Estimates from a network trained on simulations for possibly hypothetical materials.

Compound	Symmetry	Theory	Electron effective mass m* [mₑ]
Sr4Se3O	P4/mmm	ML-r²SCAN+rVV10	0.43
orthorhombic CdAsP	Pna21	ML-r²SCAN+rVV10	0.40
rhombohedral Rb2LiAsBr6	R-3	ML-r²SCAN+rVV10	0.66
tetragonal Rb3AuH6	I4/mmm	ML-r²SCAN	0.59
orthorhombic Cu3FeRh4O9	Cmc21	ML-r²SCAN+U	7.7
trigonal Sr3SeS2	P-3m1	ML-r²SCAN+rVV10	0.41
monoclinic PtPS	P21/c	ML-r²SCAN	0.83
tetragonal Tl2CdCl2F2	I4/mmm	ML-r²SCAN	0.50
monoclinic lanthanum tungsten nitride	C2/c	ML-r²SCAN	1.94
trigonal NaHgScBr6	P312	ML-r²SCAN+rVV10	0.88
TlUF5	P21/c	ML-r²SCAN+U	26.3
monoclinic NaBe4Zn5Hg2PS14	P2	ML-r²SCAN	0.45